Surrogate-model predictions

Q: What does ML-estimated r²SCAN+rVV10 give for MnAs (101̄0) grown on SnWO₄ (010) (remark: this method failed a lab check: work of separation)?
A: The work of separation is 0.46 J/m².

Task: estimate the ML-estimated r²SCAN+rVV10 result for TbAs (100) grown on YGe₃ (001).
Answer: work of separation 1.14 J/m²